Estimates for ideal, clean interfaces

When P63mc InN(10-10) on R-3 CrI3(0001) is calculated with ML-r2SCAN+rVV10, the interface separation energy is 0.41 J m⁻².
We ran ML-r2SCAN+rVV10 on the hexagonal NbN(10-11)/hexagonal BN(0001) interface (remark: this method failed a lab check: work of separation) and found that its interface separation energy is 0.91 J m⁻².